Neural-network predictions for known or invented materials (not first-principles results).

crystal  space group  method  remark  top optical phonon [cm⁻¹]
B2Ni3Ti2  Pbcm  ML-r²SCAN  without LO-TO splitting  693
Ta2PtC  P63/mmc  ML-r²SCAN  without LO-TO splitting  633
ordered Mg0.25Cd0.75Se0.2S0.8  P-1  ML-r2SCAN+rVV10  without LO-TO splitting  364
Pb3Mo2O9  R-3m  ML-r2SCANh  without LO-TO splitting  891
CaP4Y2  I-42d  ML-r²SCAN  without LO-TO splitting  393
INaO6Pb2  Fm-3m  ML-r²SCAN  without LO-TO splitting  735
O7S3Si2Y4  P4cc  ML-r²SCAN  without LO-TO splitting  999
BaF4STi  Pbcn  ML-HSE  without LO-TO splitting  677
Cd9GeIn14S32  R3m  ML-r²SCAN  without LO-TO splitting  354
F6LiNb3O5  C2/c  ML-r²SCAN  without LO-TO splitting  938
BaGa2O4 (barium gallate)  R-3  ML-r²SCAN  without LO-TO splitting  809
Cu3O8Zn2  P6_3mc  ML-r2SCAN+U  without LO-TO splitting  724
Na2C6O13  C2/m  ML-r²SCAN  without LO-TO splitting  1787
KO3RbSn2  R-3m  ML-r²SCAN  without LO-TO splitting  655
CrInMgO4  Pnma  ML-r2SCAN+U  without LO-TO splitting  700
Cu2Fe2O5Sr3Te2  I4/mmm  ML-r²SCAN  without LO-TO splitting  656